Rough figures, taken from calculations and perturbed at random

m-hafnium(IV) oxide, Sn_Hf-Cu_i associate by approximate HSE => (3+/2+) defect level below the bottom of the conduction band 4.27 eV
β-trisilicon tetranitride [P6_3/m, No. 176], V_Si-O_i associate by approximate HSE (remark: v_Si–O_i(-1) can rearrange into a lower defect; v_Si–O_i(-2) can rearrange into a lower defect; v_Si–O_i can rearrange into a lower defect) => (-/2-) defect level above the top of the valence band 2.95 eV
aluminum(III) oxide (Al2O3) [R-3c, No. 167], vacancy-assisted diffusion of substitutional Be on Al sites, corundum, charge state -4 by approximate HSE (remark: The guest and the vacancy have formal charges of one sign, so they may repel, and be kept together only by the definition) => Em in the (0 0 1) plane 2.04 eV
diamond cubic elemental silicon [Fd-3m, No. 227], N_Si-H_i associate by approximate HSE => association energy (EF = Ev + Eg/2, energy cost of separating the pair) 2.07 eV
β-gallium sesquioxide, S_O-H_i associate by approximate HSE => association energy ((S_O-H_i)^••• formed from S_O^•• + H_i^•, energy cost of separating the pair) -0.35 eV
wurtzite aluminium nitride [P6_3mc, No. 186], B_Al-V_Al associate by approximate HSE (remark: B_Al–v_Al(+3) can rearrange into a lower defect; the host may rearrange around B_Al–v_Al(+3); B_Al–v_Al can rearrange into a lower defect; v_Al can rearrange into a lower defect) => association energy ((B_Al-V_Al)^••• formed from B_Al^• + V_Al^• + h⁺, energy cost of separating the pair) 0.68 eV
hexagonal boron nitride, Mg_B-Mg_B associate by approximate HSE (remark: Mg_B–Mg_B can rearrange into a lower defect) => association energy ((Mg_B-Mg_B)′′ formed from Mg_B′ + Mg_B′, energy cost of separating the pair) 0.4 eV
CuAu-I ordered InGaAs2 [P-4m2], Te on As's site next to a vacancy of In, an ordered alloy by approximate HSE (remark: v_In can rearrange into a lower defect) => association energy (neutral defects, energy cost of separating the pair) 1.31 eV
4H-carborundum [P6_3mc, No. 186], B_C-F_i associate by approximate HSE => association energy (n-type limit, EF = Ec, energy cost of separating the pair) -0.24 eV
monoclinic zirconium(IV) oxide [P2_1/c, No. 14], C_O-N_O associate by approximate HSE (remark: a level of C_O–N_O may be missing) => (3+/2+) defect level above the top of the valence band 2.84 eV
GeSi [F-43m, No. 216], interstitial vanadium diffusion, ordered zinc-blende, charge state 0, unpaired electrons: 1 by approximate HSE (remark: If the spin changes on the way, to 5 unpaired electrons, the barrier in r2SCAN could be as low as 0.89 eV; If the spin changes on the way, to 5 unpaired electrons, the barrier in HSE06 could be as low as 0.68 eV; If the spin changes on the way, to 3 unpaired electrons, the barrier in r2SCAN could be as low as 1.07 eV; If the spin changes on the way, to 3 unpaired electrons, the barrier in HSE06 could be as low as 0.86 eV) => migration barrier for 3D percolation 1.08 eV
boron monoarsenide (BAs) [F-43m, No. 216], vacancy-assisted diffusion of substitutional Be on B sites, zinc-blende, charge state -4 by approximate r²SCAN (remark: The guest and the vacancy have formal charges of one sign, so they may repel, and be kept together only by the definition; In r2SCAN a form with the empty site further from the guest, or the host further rearranged, lies up to 0.3 eV below the lowest compact form; The r2SCAN search in 216 sites also met a path whose top is at only about 3.1 eV) => migration barrier for 3D percolation 3.46 eV